Predictions of a model fitted to DFT for known or invented materials.

ML-r2SCAN+rVV10 with HSE06 band edges run on Ba (110)/YF3 (010) interface finished: electron barrier = 1.95 eV
ML-r2SCAN+rVV10 with HSE06 band edges run on Pb (001)/LiYF4 (112) interface finished: electron barrier = 3.77 eV
ML-r2SCAN+rVV10 with HSE06 band edges run on TiAl (101)/AlPO4 (10−12) interface finished: electron barrier = 2.55 eV
ML-r2SCAN+rVV10 with HSE06 band edges run on Cr(110) on NaTaO3(120) (orthorhombic perovskite structure) finished: electron barrier = 0.00 eV